Surrogate-model predictions

[surrogate HSE06] monoclinic HfO2, Re replacing a Hf atom beside La substituting for Hf: stabilization energy of the pair in La_Hf(-1) + Re_Hf(+2) → La_Hf–Re_Hf(+1) = 0.67 eV
[surrogate HSE06] rutile SnO2 (P42/mnm), N on O's site next to N on O's site: stabilization energy of the pair in N_O(0) + N_O(0) → N_O–N_O(0) = 0.32 eV